Estimated by a model fitted to DFT

* Pm-3m AuZn(111) on R-3 Pd20Te7(11-20): ML-estimated r2SCAN+rVV10 work of separation 2.46 J/m²
* CaI2 (0001) on a SrAu2O4 (110) substrate: ML-estimated r2SCAN+rVV10 work of separation 0.53 J/m²
* Pm-3m NbRh3(111) on P3121 AlAsO4(0001): ML-estimated r2SCAN+rVV10 (remark: this method failed a lab check: work of separation) work of separation 1.95 J/m²
* Fm-3m NiSi2(111) on Cmcm ScSi(010): ML-estimated r2SCAN+rVV10 work of separation 2.12 J/m²
* Rh (111) on an InSb (111)A substrate: ML-estimated r2SCAN+rVV10 (remark: this method failed a lab check: work of separation) work of separation 2.76 J/m²
* V(110) on SrO(110) (rock salt structure): ML-estimated r2SCAN+rVV10 (remark: this method failed a lab check: a work of adhesion's change between two substrates) work of separation 1.96 J/m²
* Ama2 Sr2GeSe4(100) on Fm-3m BaF2(110): ML-estimated r2SCAN+rVV10 work of separation 0.65 J/m²
* BaAg2 (011) on a Ge2ON2 (100) substrate: ML-estimated r2SCAN+rVV10 (remark: this method failed a lab check: work of separation) work of separation 2.74 J/m²
* LaTaO4 (001) on a Sr2B2O5 (001) substrate: ML-estimated r2SCAN+rVV10 work of separation 1.73 J/m²
* MgPd (100) on an Ag (111) substrate: ML-estimated r2SCAN+rVV10 work of separation 2.45 J/m²
* SrHfO3 (001) on a Ba2MgWO6 (110) substrate: ML-estimated r2SCAN+rVV10 work of separation 1.36 J/m²
* CuPN2 (101) on a CaHI (001) substrate: ML-estimated r2SCAN+rVV10 work of separation 0.44 J/m²
* Pm-3m Cu3Au(100) on Fd-3m Si(110): ML-estimated r2SCAN+rVV10 (remark: this method failed a lab check: work of separation) work of separation 3.09 J/m²
* SrRuO3 (010) on a Ni3N (0001) substrate: ML-estimated r2SCAN+rVV10 work of separation 3.08 J/m²
* Al(111) on WSi2(101) (molybdenum disilicide structure): ML-estimated r2SCAN+rVV10 (remark: this method has passed no lab check, and failed one on pairs that react) work of separation 2.45 J/m²
* Fm-3m ThSe(100) on Cmcm Zr3AlN(021): ML-estimated r2SCAN+rVV10 work of separation 1.92 J/m²
* P4mm PbTiO3(100) on Fddd Ag2SO4(011): ML-estimated r2SCAN+rVV10 work of separation 1.12 J/m²
* Ti2AlC (0001) on a VRh3 (111) substrate: ML-estimated r2SCAN+rVV10 work of separation 5.34 J/m²
* interface between Sr (001) and LaAlO3 (10−14): ML-estimated r2SCAN+rVV10 (remark: this method failed a lab check: a work of adhesion's change between two substrates) work of separation 0.99 J/m²
* MnSb (10-10) on a NbSe2 (0001) substrate: ML-estimated r2SCAN+rVV10 work of separation 0.57 J/m²
* P-3m1 Ta2C(01-11) on Pm-3m CsPbBr3(100): ML-estimated r2SCAN+rVV10 (remark: this method failed a lab check: work of separation) work of separation 1.1 J/m²
* NaHoS2 (10-14) on a MnF2 (100) substrate: ML-estimated r2SCAN+rVV10 work of separation 0.6 J/m²
* TbMg (100) on a FeAl3Si2 (001) substrate: ML-estimated r2SCAN+rVV10 work of separation 3.15 J/m²
* NbB2 (11-20) on a WSi2 (001) substrate: ML-estimated r2SCAN+rVV10 work of separation 3.64 J/m²